Machine-learning estimates for possibly hypothetical materials.

Task: estimate the ML-r2SCAN with HSE06 band edges result for interstitial F in CsHF2 (space group I-42d) (remark: further charges may be stable).
Answer: acceptor ionization energy (-/0) 2.91 eV